Machine-learning estimates for materials that may not exist.

compound; space group; method; remark; result
orthorhombic Mg2AuIrRh2Ti2(112) surface; Pmmm; ML-r²SCAN+rVV10; -; work function 4.42 eV
Hf2BeNbN; Cmcm; ML-r²SCAN+rVV10; -; bulk modulus 187 GPa
amorphous Zr-doped La2O3 (19 cation % Zr); -; ML-r²SCAN+rVV10; a learned potential made the glass; Young's modulus 86 GPa
tetragonal NaBe2H11B2(110) surface; I-4; ML-DFT (r2SCAN); -; surface energy 0.09 J/m²